Machine-learning estimates, not calculations

bulk 2H-WS2, Mn on W's site next to Ta on W's site
functional: estimated HSE06
binding energy for E_F pinned at mid-gap: 0.07 eV

4H-SiC, complex of Cl at an interstitial site and a single Pt atom replacing Si at nearest-neighbour separation
functional: ML-predicted HSE06
remark: shallow levels aren't counted
distance of the 0/-1 level below the conduction band: 1.21 eV

wurtzite GaN, Ti on Ga's site next to interstitial Ni
functional: ML-estimated HSE06
binding energy (positive if they attract) (Fermi level at the conduction band's bottom): 0.44 eV

wurtzite AlN in P63mc, one O atom in an interstitial position directly beside the Ca_Al substitutional defect
functional: estimated HSE06
remark: shallow levels aren't counted
transition level for -1/-3 relative to the VBM: 3.64 eV

Cu2O in Pn-3m, migration of interstitial Ta, cuprite, charge +4
functional: estimated HSE06
diffusion barrier: 1.03 eV

cubic Sc2O3, nearest-neighbour configuration of a single B atom replacing Sc and one Nb atom in place of a host Sc atom
functional: estimated HSE06
remark: shallow levels aren't counted
ε(+1/0) referenced to the valence band edge: 4.18 eV

α-Al2O3, F_O-Cu_i complex
functional: ML-estimated HSE06
complex binding energy for total charge +4: -1.16 eV

CdTe in F-43m, substitutional O on the Te sublattice diffusing with a Te vacancy [0], zinc-blende
functional: ML-r2SCAN
energy barrier for diffusion (excluding formation): 1.68 eV

monoclinic ZrO2, P_O-Si_Zr pair
functional: ML-estimated HSE06
binding energy with the Fermi level at mid-gap: 2.4 eV

zircon-type ZrSiO4, single Sb atom replacing Si with Cl at an interstitial site as its nearest neighbour
functional: ML-predicted HSE06
remark: shallow levels aren't counted
0/-2 transition level relative to the CBM (downward): 1.36 eV

zinc-blende GaAs, single Sr atom replacing Ga and Y on the Ga sublattice on neighbouring sites
functional: surrogate HSE06
neutral-state association energy: 0.03 eV

diamond cubic Si, Bi_Si-Fe_i pair
functional: surrogate HSE06
remark: shallow levels aren't counted
ε(+1/0) referenced to the valence band edge: 1.05 eV

β-Si3N4 in P63/m, complex of substitutional B on the Si sublattice and Te at a N site
functional: ML-estimated HSE06
binding energy of the neutral pair: 5.99 eV

MoS2 in P63/mmc, H migration by the interstitial mechanism, bulk 2H, charge +1
functional: estimated r2SCAN
migration barrier: 0.55 eV

Ge-I, Ga on the Ge sublattice with Be at an interstitial site as its nearest neighbour
functional: ML-predicted HSE06
remark: shallow levels aren't counted
ε(+1/-1) − E_V: 0.7 eV

zinc-blende GaSb, In_Ga-Cr_i pair
functional: ML-estimated HSE06
binding energy of the pair in charge state 0: 0.11 eV